Surrogate-model predictions

PdGa(110) [P2_13] covered by Pd(110) [Fm-3m]
functional: surrogate r2SCAN+rVV10
work of separation: 4.22 J/m²